crystal; symmetry; case; functional; remark; result
(101̄7)-oriented CrV₃Ta₂ surface; R3̄m; -; ML-DFT (r2SCAN); -; E_vac − EF 3.9 eV
NiRb₂I₂F₂; P2₁; -; ML-r²SCAN+U+rVV10; -; estimated energy band gap 2.4 eV
NbS₂/1L PbI₂ contact; -; -; ML-r²SCAN+rVV10; -; unrelaxed work of adhesion 0.2 J m-2
(001)-oriented Cd₂Cs₂Te₂S surface; C2/m; -; ML-r²SCAN+rVV10; -; ionization potential (IP) 3.9 eV
interface of In₀.₃₇₅Al₀.₆₂₅As₀.₁₈₇₅Sb₀.₈₁₂₅ with InGaSb (In content 75%), (110) orientation, at the in-plane lattice constant of ZnSe; -; -; ML-HSE06 + spin-orbit coupling; this method failed a lab check; barrier height for holes going from In₀.₃₇₅Al₀.₆₂₅As₀.₁₈₇₅Sb₀.₈₁₂₅ to In₀.₇₅Ga₀.₂₅Sb -0.5 eV
Zn₃Au₉Ba; C2/m; -; ML-DFT (r2SCAN); -; ωp 5.0 eV
La3Zn11; Immm; (103) surface; ML-DFT (r2SCAN); -; surface energy σ 1.1 J m-2
a-Se-Ga-Si (19 at.% Ga and 9 at.% Si, balance Se); -; -; ML-r²SCAN+D3; a learned potential made the glass; energy of formation (E_form) -0.3 eV atom⁻¹